Surrogate-model predictions

Within estimated r²SCAN+rVV10, Fm-3m Co2FeAl(111) on Fm-3m RbBr(110) (remark: this method failed a lab check: work of separation) is found to have a work of separation of 0.46 J/m².
body-centered cubic K (110) on a rhombohedral BiAlO3 (11-20) substrate was studied in estimated r²SCAN+rVV10 (remark: this method failed a lab check: work of separation), where its work of separation equals 0.99 J/m².
I41md NbP(101) on P63/mmc Ti2GaN(10-10) was studied in estimated r²SCAN+rVV10, where its work of separation equals 2.28 J/m².
the HfGeO4 (112)/Pt3Sn (111) interface was studied in estimated r²SCAN+rVV10 (remark: this method failed a lab check: a work of adhesion's change between two substrates), where its work of separation equals 1.31 J/m².
orthorhombic Y3Ge5 (001) on a NaCl-type TbAs (100) substrate was studied in estimated r²SCAN+rVV10, where its work of separation equals 1.19 J/m².
Cmcm Fe3Al2Si4(010) on P4mm BaTiO3(110) was studied in estimated r²SCAN+rVV10 (remark: this method failed a lab check: work of separation), where its work of separation equals 2.03 J/m².
cubic HfO2 (110) on a rhombohedral Fe2O3 (01-12) substrate was studied in estimated r²SCAN+rVV10, where its work of separation equals 2.01 J/m².
Within estimated r²SCAN+rVV10, hexagonal Tc (0001) on a cubic LuPd (110) substrate is found to have a work of separation of 3.71 J/m².
Within estimated r²SCAN+rVV10, spinel MgSc2S4 (110) on a cubic Rb2PbCl6 (110) substrate is found to have a work of separation of 0.4 J/m².
Within estimated r²SCAN+rVV10, hexagonal Ru7B3 (10-10) on an orthorhombic GeSe (100) substrate (remark: this method failed a lab check: work of separation) is found to have a work of separation of 2.61 J/m².
Within estimated r²SCAN+rVV10, cubic AuZn (110) on a cubic TiC (100) substrate is found to have a work of separation of 2.12 J/m².
Within estimated r²SCAN+rVV10, tetragonal Pd4S (100) on a hexagonal PdTe (10-10) substrate is found to have a work of separation of 2.17 J/m².
Im-3m K(110) on P63/mmc MnBi(10-10) was studied in estimated r²SCAN+rVV10, where its work of separation equals 0.94 J/m².
Within estimated r²SCAN+rVV10, body-centered cubic K (100) on a tetragonal Co2B (101) substrate is found to have a work of separation of 1.28 J/m².
cubic HgF2 (111) on a rhombohedral RbHoO2 (10-14) substrate was studied in estimated r²SCAN+rVV10, where its work of separation equals 1.21 J/m².
Within estimated r²SCAN+rVV10, tetragonal CoGa3 (111) on a face-centered cubic Au (110) substrate is found to have a work of separation of 2.37 J/m².
Within estimated r²SCAN+rVV10, orthorhombic Ca3SiO (110) on a rhombohedral KLuS2 (0001) substrate is found to have a work of separation of 0.9 J/m².
body-centered cubic Nb (110) on a trigonal SrMg2Bi2 (0001) substrate was studied in estimated r²SCAN+rVV10 (remark: this method failed a lab check: work of separation), where its work of separation equals 1.64 J/m².
tetragonal GeO2 (101) on a tetragonal MnF2 (110) substrate was studied in estimated r²SCAN+rVV10, where its work of separation equals 1.06 J/m².
Within estimated r²SCAN+rVV10, Cmcm Sr2Ta2O7(010) on Fd-3m MgAl2O4(100) is found to have a work of separation of 1.08 J/m².
Pnma Ni2Si(001) on Fd-3m C(110) was studied in estimated r²SCAN+rVV10 (remark: this method failed a lab check: work of separation), where its work of separation equals 4.31 J/m².
tetragonal Sn (100) on a cubic BeSe (110) substrate was studied in estimated r²SCAN+rVV10 (remark: this method failed a lab check: work of separation), where its work of separation equals 0.34 J/m².
Cmcm TaB(010) on F-43m GaN(100) was studied in estimated r²SCAN+rVV10 (remark: this method failed a lab check: work of separation), where its work of separation equals 5.75 J/m².
D0a Cu3Al (021) on a tetragonal BaNb4O6 (001) substrate was studied in estimated r²SCAN+rVV10, where its work of separation equals 1.55 J/m².